GaAs0.875Sb0.125–Zn0.875Mg0.125Se heterointerface on a (001) GaAs substrate | ML-HSE06 + spin-orbit coupling (remark: this method failed a lab check) | conduction-band offset (Zn0.875Mg0.125Se minus GaAs0.875Sb0.125) 0.1 eV